Machine-learning estimates, not calculations

Calculations on a pair made of a Mn interstitial and the C self-interstitial (Mn_i–C_i) in 4H-SiC in P6_3mc with ML-HSE06 yield an E_bind for neutral defects (positive = bound) of 2.73 eV.
With ML-predicted HSE06, we obtain for a pair made of a vanadium interstitial and a Cu-on-Si substitution in α-quartz SiO2 in P3_221 an E_bind for Cu_Si^{1-} + vanadium_i^{2+} -> (Cu_Si–vanadium_i)^{1+} (positive = bound) of 4.19 eV.
With estimated HSE06, we obtain for Cl on Si's site next to Pt on Si's site in diamond cubic Si in Fd-3m an E_bind for Cl_Si^{0} + Pt_Si^{1-} -> (Cl_Si–Pt_Si)^{1-} (positive = bound) of 1.91 eV.
With ML-predicted HSE06, we obtain for a pair made of a H interstitial and an As-on-Al substitution (H_i–As_Al) in θ-Al2O3 in C2/m an E_bind for As_Al^{0} + H_i^{1+} -> (As_Al–H_i)^{1+} (positive = bound) of 0.88 eV.
Calculations on a pair made of a Ni interstitial and an O vacancy (Ni_i–V_O) in o-HfO2 in Pca2_1 with ML-predicted HSE06 yield an E_bind for V_O^{1-} + Ni_i^{1-} -> (V_O–Ni_i)^{2-} (positive = bound) of 1.44 eV.